Surrogate-model predictions

{"formula": "P63/mmc BN(0001) on Pmna PdP2O6(010)", "xc": "ML-estimated r2SCAN+rVV10", "work per unit area to separate the interface into two free surfaces [J m-2]": 0.31}
{"formula": "SrAg₅(101̄0)/V(100) junction", "xc": "ML-estimated r2SCAN+rVV10", "work per unit area to separate the interface into two free surfaces [J m-2]": 2.48}
{"formula": "Pd(111)/Mo₂C(101) junction", "xc": "ML-estimated r2SCAN+rVV10", "work per unit area to separate the interface into two free surfaces [J m-2]": 4.13}
{"formula": "Au(100)/Ba₃V₂O₈(0001) junction", "xc": "ML-estimated r2SCAN+rVV10", "remark": "this method failed a lab check: work of separation", "work per unit area to separate the interface into two free surfaces [J m-2]": 0.46}
{"formula": "Fm-3m ScS(100) on P-1 Nb2Se9(001)", "xc": "ML-estimated r2SCAN+rVV10", "remark": "this method failed a lab check: work of separation", "work per unit area to separate the interface into two free surfaces [J m-2]": 1.08}
{"formula": "YB₂(112̄0)/SnO₂(110) junction", "xc": "ML-estimated r2SCAN+rVV10", "remark": "this method failed a lab check: work of separation", "work per unit area to separate the interface into two free surfaces [J m-2]": 2.09}
{"formula": "Pnma Cr3C(001) on Pm-3m YZn(100)", "xc": "ML-estimated r2SCAN+rVV10", "work per unit area to separate the interface into two free surfaces [J m-2]": 3.53}
{"formula": "NdSe(100)/Rb₂P₃(001) junction", "xc": "ML-estimated r2SCAN+rVV10", "remark": "this method failed a lab check: work of separation", "work per unit area to separate the interface into two free surfaces [J m-2]": 0.29}